Estimates for ideal, clean interfaces

orthorhombic BaCl2(001) on a monoclinic Te2O5(100) substrate by ML-estimated r2SCAN+rVV10 → work of separation per unit area 0.74 J m⁻²
cubic HfN(100) on a tetragonal MgSb2O6(100) substrate by ML-estimated r2SCAN+rVV10 (remark: this method failed a lab check: work of separation) → work of separation per unit area 3.53 J m⁻²
cubic HfO2(111) on a cubic CaSe(100) substrate by ML-estimated r2SCAN+rVV10 → work of separation per unit area 0.64 J m⁻²
rhombohedral BaGeF6(10-10) on a triclinic HfZrO4(001) [baddeleyite (001)] substrate by ML-estimated r2SCAN+rVV10 → work of separation per unit area 0.69 J m⁻²
P63/mmc LiNbO2(0001) on Fddd Ag2SO4(001) by ML-estimated r2SCAN+rVV10 → work of separation per unit area 1.1 J m⁻²
tetragonal Ta2Si(101) on a rhombohedral RbLuO2(10-14) substrate by ML-estimated r2SCAN+rVV10 (remark: this method failed a lab check: work of separation) → work of separation per unit area 1.02 J m⁻²
hexagonal ThNi2(10-11) on a rhombohedral MgTiO3(01-12) substrate by ML-estimated r2SCAN+rVV10 (remark: this method failed a lab check: work of separation) → work of separation per unit area 1.87 J m⁻²
cubic ThRh3(110) on an orthorhombic PtGe2(110) substrate by ML-estimated r2SCAN+rVV10 → work of separation per unit area 3.96 J m⁻²